{"compound": "DySbTi (103) surface", "space_group": "I4/mmm", "method": "ML-RPBE", "nitrogen adsorption energy calculated with the RPBE functional [eV]": -2.32}
{"compound": "amorphous Ga₀.₁₆Ge₀.₃₄S₀.₅", "method": "ML-HSE06", "remark": "a learned potential made the glass", "estimated band gap excluding tail states [eV]": 2.17}